Estimates for ideal, clean interfaces

At the surrogate r2SCAN+rVV10 level, the β-silicon nitride-type Si$_3$N$_4$(10$\bar{1}$0)/Ta(110) interface (remark: this method failed its lab check) shows a separation work of 3.4 J m-2.

At the surrogate r2SCAN+rVV10 level, cubic LaH$_2$(111)/cubic TbZn(110) shows an ideal work of separation (W$_{sep}$) of 1.6 J m-2.